Surrogate-model predictions

crystal	method	remark	W_sep [J m-2]
P63/mmc Lu(10-11) on R-3m Ba2PCl(01-12)	surrogate r²SCAN+rVV10	this method failed a lab check: work of separation	0.8
CoAl(110) on LiNbO3(11−20) (lithium niobate structure)	surrogate r²SCAN+rVV10	this method failed a lab check: a work of adhesion's change between two substrates	1.4
P-3m1 PtS2(0001) on P63mc GaN(10-10)	surrogate r²SCAN+rVV10	-	0.5
B2 TiTc(111) on top of cubic YB12(111)	surrogate r²SCAN+rVV10	-	5.3
hexagonal Co(0001) on top of orthorhombic Ag3PS4(100)	surrogate r²SCAN+rVV10	this method failed a lab check: work of separation	1.9
monoclinic PbTi3O7(001) on top of cubic AgCl(100)	surrogate r²SCAN+rVV10	-	0.6
P3121 BeF2(10-10) on I41/amd ZrSiO4(110)	surrogate r²SCAN+rVV10	-	1.7
olivine-type Ca2GeO4(100) on top of InSe(0001) (P-6m2)	surrogate r²SCAN+rVV10	-	0.3
monoclinic Nb6C5(11-1) on top of hcp Tl(0001)	surrogate r²SCAN+rVV10	-	1.9
Pm-3n Nb3Au(100) on Pnma TiSi(110)	surrogate r²SCAN+rVV10	-	3.8
tetragonal Nb4N5(001) on top of cubic RbBr(100)	surrogate r²SCAN+rVV10	this method failed a lab check: work of separation	0.5
interface between Ag(111) and TiSi2(010) (C54 structure)	surrogate r²SCAN+rVV10	this method has passed no lab check, and failed one on pairs that react	2.1